film of largely disordered WY on amorphous HfSiO4, with 2 O/nm² at the interface by ML-r2SCAN (remark: a learned potential made the glass; this method failed a lab check) => effective work function 3.69 eV
amorphous Co70Nb30 by ML-r2SCAN (remark: a learned potential made the glass) => formation energy 0.07 eV/atom
monolayer PbI2 on ZrSiSe by ML-r2SCAN+rVV10 => unrelaxed work of separation 0.21 J/m²
hexagonal Na3P (0001) on cubic Ge (110) by ML-r2SCAN+rVV10 with HSE06 band edges => valence offset (film less substrate) -0.89 eV
amorphous Pt84P16 oxide by ML-r2SCAN (remark: a learned potential made the glass) => static dielectric constant 11.7
InxGa1−xSb (x = 0.0625)/InxAl1−xSb (x = 0.375) heterostructure, coherently strained to (001)-oriented InAs0.875P0.125 by ML-HSE06 with spin–orbit coupling (remark: this method failed a lab check) => electron barrier from the first layer into the second 0.39 eV
trigonal ordered Mg0.5Zn0.5Se0.5S0.5 (P3m1, No. 156), Mn at the Zn position (MnZn), growth conditions most conducive to defect formation by ML-r2SCAN with HSE06 band edges (remark: further charges may be stable) => formation energy with Fermi level in mid gap -0.14 eV
monoclinic CuHf2TiSb4 (copper hafnium titanium antimonide) (P2/m, No. 10) by ML-r2SCAN => shear modulus 46.8 GPa
monoclinic ordered CaCdTe1.5Se0.5 (C2, No. 5) by ML-r2SCAN and r2SCAN+rVV10 => electronic permittivity 5.22
tetragonal intermetallic Hf2TaFe3(100) slab (P4/mmm, No. 123) by ML-RPBE => adsorption energy of H by RPBE -0.84 eV
Mg3PdAu4 (P4/mmm) by ML-r2SCAN => shear modulus 32.1 GPa
FrBe2(BO3)F2 (R32), at 300 K by ML-r2SCAN => isotopically pure lattice thermal conductivity 3.14 W/(m K)
Si1−xGex (x = 0.03125)/Si1−xGex (x = 0.3125) heterostructure, coherently strained to (001)-oriented Ge by ML-HSE06 with spin–orbit coupling (remark: this method failed a lab check) => electron barrier from the first layer into the second 0.24 eV
monoclinic Sr4Mn3Bi2Mo2O9 (Cm, No. 8) by ML-HSE06 => formation energy -1.99 eV/atom
amorphous As58Si6Se25S11 by ML-HSE06 (remark: a learned potential made the glass) => estimated gap without tail states 2.02 eV
monoclinic Cu2GaTeS2(11-1) slab (Cc, No. 9) by ML-r2SCAN+rVV10 => work function 5.51 eV
orthorhombic sodium zinc fluoride (Cmcm, No. 63) by ML-r2SCAN => formation energy -2.77 eV/atom
LaRu2/AlN (10-10) by ML-r2SCAN with HSE06 band edges (remark: this method failed a lab check) => electron barrier 2.94 eV
orthorhombic AgPS (Pnma, No. 62), N at the S position (NS), growth conditions most conducive to defect formation by ML-r2SCAN with HSE06 band edges (remark: further charges may be stable) => formation energy with Fermi level in mid gap 2.24 eV
tetragonal MgRuB4 (magnesium ruthenium boride) (I-4m2, No. 119) by ML-r2SCAN => formation energy -0.18 eV/atom
amorphous 33.1Nb2O5–32.2La2O3–34.7TiO2 (mol%) by ML-r2SCAN+rVV10 (remark: a learned potential made the glass) => formation energy -3.36 eV/atom
orthorhombic intermetallic Y2Mg3Ga9(010) slab (Cmcm, No. 63) by ML-r2SCAN => work function 3.85 eV
orthorhombic Si2TcP2Pd (Pmn21, No. 31) by ML-r2SCAN => plasma frequency 2.94 eV
Li2Fe3Ni8In3 (Pm-3m), neutral Fe vacancy, Fe-rich by ML-r2SCAN => formation energy 1.07 eV